Rough figures, taken from calculations and perturbed at random

## 4H-SiC, N_C-N_C complex
approximate HSE06 results
binding energy associated with N_C(+1) + N_C(+1) → N_C–N_C(+2): -0.22 eV

## monoclinic HfO2 (space group P21/c), N on O's site next to interstitial Cu
approximate HSE06 results
binding energy evaluated at mid-gap: 0.78 eV

## 3C-GaP, Cd_Ga-V_Ga complex
approximate HSE06 results
remark: Cd_Ga–v_Ga(0) can rearrange into a lower defect; the host may rearrange around Cd_Ga–v_Ga(0); Cd_Ga–v_Ga can rearrange into a lower defect; v_Ga can rearrange into a lower defect
binding energy (positive if they attract) (between neutral defects): 1.97 eV

## rhombohedral LaAlO3 (space group R-3c), nearest-neighbour configuration of substitutional Si on the Al site and N at a site normally held by O
approximate HSE06 results
remark: N_O–Si_Al(+5) may not be converged
binding energy with the Fermi level at the valence band's top: -0.35 eV

## α-Al2O3 (space group R-3c), nearest-neighbor pair of La on the Al site and Hf at an Al site
approximate HSE06 results
remark: Hf_Al–La_Al(+3) may not be converged
complex binding energy, Hf_Al(+1) + La_Al(+2) → Hf_Al–La_Al(+3): 0.06 eV

## antiferrodistortive SrTiO3, Mg on the Ti sublattice and Nb at a site normally held by Ti side by side
approximate HSE06 results
remark: sensitive to the host's soft mode; the perfect host can distort, which the reference lacks; the host may rearrange around Mg_Ti–Nb_Ti(+1); the host may rearrange around Mg_Ti(0)
pair binding energy at total charge +1: -0.44 eV

## bixbyite In2O3, F_O substitutional defect directly beside the In monovacancy
approximate HSE06 results
remark: the host may rearrange around F_O–v_In(+1)
binding energy for E_F pinned at mid-gap: 0.54 eV

## BN (space group F-43m), Mg_B-Mg_B complex
approximate HSE06 results
binding energy for all-neutral constituents: 0.67 eV

## zinc-blende InP, vacancy left by a missing In atom immediately neighbouring P at a site normally held by In
approximate HSE06 results
remark: P_In–v_In can rearrange into a lower defect; v_In(0) can rearrange into a lower defect; the host may rearrange around v_In(0); v_In can rearrange into a lower defect
E_B (neutral): 1.78 eV

## cubic GaAs, complex of O at a site normally held by As and the In_Ga substitutional defect at nearest-neighbour separation
approximate HSE06 results
remark: the host may rearrange around O_As(-1)
binding energy (positive if they attract) (Fermi level at the conduction band's bottom): 0.43 eV

## hexagonal La2O3, 1NN complex of substitutional Hf on the La site with Al at a site normally held by La
approximate HSE06 results
binding energy with the Fermi level at the conduction band's bottom: -0.2 eV

## ZrSiO4 (space group I41/amd), F at a site normally held by O and F occupying one O site side by side
approximate HSE06 results
remark: F_O–F_O(0) has rearranged away from the named sites; the host may rearrange around F_O–F_O(0); the host may rearrange around F_O(-1)
pair binding energy at total charge 0: 1.15 eV

## wurtzite GaN, C substituting for Ga next to In at a Ga site
approximate HSE06 results
energy released by the reaction C_Ga(+1) + In_Ga(0) + e⁻ → C_Ga–In_Ga(0): -0.08 eV

## InGaZnO4 (space group P2/m), first-neighbour pair formed by the Al_Ga substitutional defect and Sn on the In sublattice, an ordered alloy
approximate HSE06 results
complex binding energy for total charge +1: -0.13 eV

## CuAu-I ordered InGaAs2 (space group P-4m2), nearest-neighbor pair of a V_As vacancy and Sn in place of one In atom, an ordered alloy
approximate HSE06 results
reaction energy gain for Sn_In(+1) + v_As(+1) → Sn_In–v_As(+2): -0.1 eV

## cubic Sc2O3 (space group Ia-3), F occupying one O site next to the V_O defect
approximate HSE06 results
energy lowering upon pairing, F_O(0) + v_O(0) → F_O–v_O(0): 0.24 eV

## anatase TiO2 (space group I41/amd), N on the O sublattice immediately neighbouring a single N atom replacing O
approximate HSE06 results
remark: a level of N_O–N_O may be missing
binding energy (attraction positive) for N_O(-1) + N_O(-1) → N_O–N_O(-2): -0.11 eV

## 2H-WS2 (space group P63/mmc), C on S's site next to Nb on W's site
approximate HSE06 results
binding energy associated with C_S(-1) + Nb_W(-1) → C_S–Nb_W(-2): -1.07 eV

## monoclinic ZrO2, interstitial H and one Nb atom in place of a host Zr atom on neighbouring sites
approximate HSE06 results
defect-pair binding energy for Nb_Zr(-1) + H_i(-1) → Nb_Zr–H_i(-2): -0.31 eV

## wurtzite ZnO, complex of Si at a Zn site and a Sn atom occupying a Zn site
approximate HSE06 results
binding energy (attraction positive) for Si_Zn(+2) + Sn_Zn(+1) + e⁻ → Si_Zn–Sn_Zn(+2): 0.6 eV

## monoclinic Ga2O3, complex of Sn at a Ga site and an O atom at an interstitial site
approximate HSE06 results
binding energy with the Fermi level at the conduction band's bottom: 1.39 eV

## rutile SnO2, Al_Sn-V_O complex
approximate HSE06 results
binding energy at E_F = the valence band's top: 0.21 eV

## alpha-quartz SiO2, B-on-Si substitution and the F_i defect on neighbouring sites
approximate HSE06 results
remark: B_Si–F_i(-2) is lower with its parts further apart; B_Si–F_i can rearrange into a lower defect; F_i can rearrange into a lower defect
stabilization energy of the pair in B_Si(-1) + F_i(-1) → B_Si–F_i(-2): -1.32 eV

## 2H-WSe2 (space group P63/mmc), P on Se's site next to Re on W's site
approximate HSE06 results
remark: the donor level of Re_W is probably too deep
binding energy associated with P_Se(-1) + Re_W(+1) → P_Se–Re_W(0): 0.52 eV

## C (space group Fd-3m), S replacing a C atom paired with a C atom at an interstitial site
approximate HSE06 results
pair binding energy at total charge +2: 0.93 eV

## wurtzite AlN (space group P63mc), nearest-neighbour configuration of the Sc_Al substitutional defect and Y on the Al sublattice
approximate HSE06 results
neutral complex dissociation energy: -0.17 eV

## Hf0.5Zr0.5O2 in hafnia's polar orthorhombic form, with Hf and Zr in alternate (001) planes, nearest-neighbour pair of Al at a site normally held by Zr and Ti occupying one Hf site
approximate HSE06 results
pair binding energy at total charge -1: 0.72 eV

## cuprite Cu2O, nearest-neighbor pair of interstitial hydrogen and chlorine on the oxygen site
approximate HSE06 results
remark: the host may rearrange around Cl_O(-1); the host may rearrange around H_i(-1)
binding energy (positive if they attract) (Cl_O(-1) + H_i(-1) → Cl_O–H_i(-2)): 0.89 eV